# Predictions of a model fitted to DFT (not calculations)

Within ML-r²SCAN, Ni18 P13 Ti1 V1 Y3 (#62) is found to have a largest principal plasma frequency of 2.3 eV. Ba2 S12 Si1 Sr2 Te4 Ti4 (#1) was studied in ML-r²SCAN+rVV10 shifted to the HSE06 gap, where its energy at which direct absorption first reaches 10 per micrometre equals 1.8 eV. the Au-Ir-Sn compound Au$_5$IrSn$_2$ (#55) was studied in ML-r²SCAN, where its CIE 1976 lightness equals 82. Rb$_3$SrMg$_2$F$_9$ (rubidium strontium magnesium fluoride) (#164) was studied in ML-r²SCAN+U, where its effective mass of conduction electrons within the a–b plane equals 0.5 m₀.